Surrogate-model predictions

Q: What does ML-r²SCAN+rVV10 give for the rhombohedral Y2C(0001)/cubic YPt3(111) interface?
A: The W_sep is 3.28 J m-2.

Q: What does ML-r²SCAN+rVV10 give for the cubic MgAg(111)/cubic LaRh2(111) interface?
A: The W_sep is 2.43 J m-2.

Q: What does ML-r²SCAN+rVV10 give for the hexagonal CaIn2P2(0001)/β-BaO2H2(001) interface?
A: The W_sep is 1.04 J m-2.

Task: estimate the ML-r²SCAN+rVV10 result for I4/mmm HfH2(112) on Fm-3m ScSb(100).
Answer: W_sep 1.74 J m-2

Q: What does ML-r²SCAN+rVV10 give for the cubic FeSi(110)/cubic CdTe(110) interface?
A: The W_sep is 1.56 J m-2.

Task: estimate the ML-r²SCAN+rVV10 result for the tetragonal Ba2Nb5O9(001)/rhombohedral Ge4As2Te7(0001) interface (remark: this method failed a lab check: work of separation).
Answer: W_sep 0.92 J m-2

Task: estimate the ML-r²SCAN+rVV10 result for the rhombohedral Y2C(0001)/cubic FeRh(100) interface.
Answer: W_sep 3.47 J m-2

Task: estimate the ML-r²SCAN+rVV10 result for the tetragonal Sr2Nb5O9(001)/tetragonal LaOCl(001) interface (remark: this method failed a lab check: work of separation).
Answer: W_sep 0.92 J m-2